Values estimated by a neural network.

monoclinic Ba4Ca(CN2)4F2 (space group P2_1/c, No. 14) by ML-HSE → electronic permittivity 3.2
rhombohedral BaSbO3 (space group R-3, No. 148), oxygen vacancy hopping, ion charge: 2, path: the easiest by ML-r2SCAN+U on a learned potential's paths → migration barrier 0.7 eV